The following values are all machine-learning estimates of the named functional's results, rather than calculations or measurements. Some random noise has been added.

The ML-HSE06 result for the neutral binding energy (referenced to the two isolated neutral defects, positive if pairing is favoured) of the Sc-on-Al substitution adjacent to an interstitial Co atom in wurtzite AlN is 0.7 eV.
As for TiN(001) on WC-ended ζ-Fe2N-type W2C(110) with 11.3 Cl atoms per square nanometre between them (remark: this method has passed no lab check, and failed one on pairs that react), the separation energy per unit area (after relaxation, impurity kept on the side that minimizes the energy) with ML-r2SCAN+rVV10 comes out at 1.89 J/m².
Note that the ML-HSE06 complex binding energy (sum of the two neutral formation energies minus that of the neutral pair) for the nearest-neighbour configuration of Co on a host lattice site and interstitial Nb in Ge (Fd-3m) is about 2.3 eV.
The value we adopt for the ML-HSE06 pairwise binding energy of the 1NN complex of the Fe_i defect with an extra Ta atom between lattice sites in SiGe, ordered as zinc blende (the real alloy is random) (remark: all defects neutral) is 1.3 eV.
The ML-HSE06 value of the pair binding strength (energy by which the neutral pair lies below its separate neutral constituents) for the 1NN complex of H substituting for Si with the F_i defect in SiGe, ordered as zinc blende (the real alloy is random) is about 1.7 eV.
When a dopant-vacancy complex of composition B2SnV in germanium is treated with ML-HSE06, the total association energy (energy released when the vacancy and all dopants come together, all species neutral) is 0.9 eV.
